Parameter used for Na2UGeO6 — ML-estimated formation energy: -2.57 eV/atom
Parameter used for ThNbSe — ML-estimated formation energy: -1.02 eV/atom